Calculated results with some random noise added

{"formula": "monoclinic HfO2", "case": "complex of N substituting for O and Ba occupying one Hf site at nearest-neighbour separation", "xc": "approximate HSE06", "thermodynamic +2/-1 level above the valence band [eV]": 2.48}